Predictions of a model fitted to DFT for known or invented materials.

With ML-r2SCAN, we obtain for SrNiAuSn₂ (001) (space group P4/nmm) a work function of 4.23 eV.
Calculations on Zr₃NiGe₄ (130) (space group I4₁) with ML-PBEsol yield a work function of 4.14 eV.
With ML-r2SCAN, we obtain for Zn₇Cu₂ (0001) (space group P3̄m1) a work function of 4.33 eV.
With ML-r2SCAN, we obtain for RbAu₄Ge₂ (100) (space group I4̄c2) a work function of 3.65 eV.